{"compound": "Sr2CaP2", "space_group": "Ibam", "method": "ML-r2SCAN+rVV10", "estimated lowest direct bandgap [eV]": 1.59}
{"compound": "Er₂Cr₂Sn", "space_group": "Cmmm", "method": "ML-r2SCAN", "remark": "4f moments left out", "energy change from FM to the most stable non-FM ordering [meV per magnetic atom]": -168}